Estimates for ideal, clean interfaces

crystal & method & work of separation [J/m²] \\
\hline
hexagonal Zr5Si3(0001)/monoclinic tantalum diarsenide (20-1) interface & estimated r2SCAN+rVV10 & 2.83 \\
monoclinic scandium disilicate (010)/orthorhombic germanium selenide (100) interface & estimated r2SCAN+rVV10 & 0.55 \\